scandium palladium germanide (Sc₂Pd₈Ge) (P4/mmm) / ML-r2SCAN / interband ε_2 at 1.25 eV: 19
Ca5As10Pd12Au8 (P4mm) / ML-r2SCAN / interband ε_2 at 1.25 eV: 19
intermetallic Zr₃SrCa (Cmmm) / ML-r2SCAN / interband ε_2 at 1.25 eV: 28
intermetallic CaMg₁₀Ga₂Ag₂ (R3m) / ML-r2SCAN / interband ε_2 at 1.25 eV: 46
HfZrTiIn₄PtS₄ (Pm) / ML-r2SCAN / interband ε_2 at 1.25 eV: 21
intermetallic Ni₂Y₃In (P4/mmm) / ML-r2SCAN / interband ε_2 at 1.25 eV: 15
intermetallic Ta₄ZnNi (P4/mcc) / ML-r2SCAN / interband ε_2 at 1.25 eV: 35
Nb9As4S8 (P-62m) / ML-r2SCAN / interband ε_2 at 1.25 eV: 14
intermetallic Al₂Cr₄Co₁₅Ru₉ (Pm3̄m) / ML-r2SCAN / interband ε_2 at 1.25 eV: 47
intermetallic Mg₆Al₂GaSn₁₀ (I2₁2₁2₁) / ML-r2SCAN / interband ε_2 at 1.25 eV: 51
intermetallic Zr₆CoPt₂ (P6̄2m) / ML-r2SCAN / interband ε_2 at 1.25 eV: 36
intermetallic SrCuMo₂Pd₅ (P6₃/mmc) / ML-r2SCAN / interband ε_2 at 1.25 eV: 34